Surrogate-model predictions

Compound  Functional  Remark  Ideal work of separation [J/m2]
Nb$_{3}$Si$_{2}$(110) on top of YCu$_{5}$(10$\bar{1}$0)  ML-predicted r²SCAN+rVV10  -  3.52
Ir(001) on Si-ended Mo5Si3(110) (W5Si3 structure)  ML-predicted r²SCAN+rVV10  this method has passed no lab check, and failed one on pairs that react  4.83
Mo$_{5}$Ge$_{3}$(100) on top of BAs(110)  ML-predicted r²SCAN+rVV10  this method failed a lab check: work of separation  1.65
MgCu$_{2}$(111) on top of V$_{6}$Si$_{5}$(110)  ML-predicted r²SCAN+rVV10  -  3.26
Ca$_{2}$Sn(100) on top of CdP$_{2}$(010)  ML-predicted r²SCAN+rVV10  -  1.53
P4/mmm NbIr(110) on Pm-3m TbZn(100)  ML-predicted r²SCAN+rVV10  -  3.91
Ta$_{3}$AlC$_{2}$(0001) on top of Pd(111)  ML-predicted r²SCAN+rVV10  -  5.5
Cd(0001)/Ni$_{2}$Si(100) (Co2Si type) interface  ML-predicted r²SCAN+rVV10  this method has passed no lab check, and failed one on pairs that react  1.97
V(110)/N-terminated Ta$_{2}$N(0001) (ε-Fe2N type) interface  ML-predicted r²SCAN+rVV10  this method has passed no lab check, and failed one on pairs that react  5.54
NiSi(001) on top of orthorhombic BiVO$_{4}$(010)  ML-predicted r²SCAN+rVV10  this method failed a lab check: work of separation  1.5
WB$_{2}$(10$\bar{1}$2) on top of PrB$_{6}$(111)  ML-predicted r²SCAN+rVV10  -  2.49
Li(110) on top of SiO$_{2}$(101) [I$\bar{4}$2d]  ML-predicted r²SCAN+rVV10  this method failed a lab check: work of separation  2.79